Surrogate-model predictions

With ML-predicted r²SCAN+rVV10, we obtain for orthorhombic ZrSi(010) grown on trigonal HfSe2(0001) (remark: this method failed a lab check: work of separation) a work of separation W_sep of 0.35 J/m².
With ML-predicted r²SCAN+rVV10, we obtain for tetragonal K2PdCl4(001) grown on rhombohedral Ga3PO7(11-20) a work of separation W_sep of 0.74 J/m².